Estimated by a model fitted to DFT

surrogate HSE run on monoclinic HfO2 (space group P21/c), Br on O's site next to interstitial F finished: pairing energy (neutral defects, energy cost of separating the pair) = 4.8 eV
estimated HSE run on 4H-carborundum (space group #186), vacancy-mediated Sn diffusion on the C sublattice, 2- charge state finished: migration barrier = 4.33 eV